Machine-learning estimates, not calculations

At the estimated HSE06 level, a Si_N-W_Ga pair in GaN shows an Eb for Si_N^0 + W_Ga^+2 ⇌ (Si_N–W_Ga)^+2 (positive if bound) of 2.2 eV.
According to estimated HSE06, a Ta_Mo-Ta_Mo pair in molybdenite (MoS2) (space group P63/mmc) has an Eb for Ta_Mo^-1 + Ta_Mo^-1 + h⁺ ⇌ (Ta_Mo–Ta_Mo)^-1 (positive if bound) of -0.18 eV.
According to surrogate HSE06, a pair made of substitutional potassium on the titanium site and cobalt in an interstitial position in anatase O$_2$Ti has an Eb for K_Ti^-1 + Co_i^+3 ⇌ (K_Ti–Co_i)^+2 (positive if bound) of 0.62 eV.
At the ML-estimated HSE06 level, a Ga_La-Sc_La pair in hexagonal La2O3 shows an Eb for Ga_La^0 + Sc_La^+1 ⇌ (Ga_La–Sc_La)^+1 (positive if bound) of 0.32 eV.
At the estimated HSE06 level, a Fe_Hf-Sc_Hf pair in baddeleyite-type HfO2 shows an Eb for Fe_Hf^-2 + Sc_Hf^-1 ⇌ (Fe_Hf–Sc_Hf)^-3 (positive if bound) of -0.36 eV.
At the ML-HSE06 level, an Al_Si-N_i pair in zinc-blende SiGe (an ordered alloy) shows an Eb for Fermi energy at mid-gap (positive if bound) of 0.33 eV.
At the ML-HSE06 level, a Ta_Si-C_i pair in beta-Si3N4 shows an Eb for Ta_Si^+1 + C_i^+2 ⇌ (Ta_Si–C_i)^+3 (positive if bound) of -0.99 eV.
At the surrogate HSE06 level, a Cd_Zn-N_Te pair in ZnTe shows an Eb for neutral pair from neutral constituents (positive if bound) of 0.26 eV.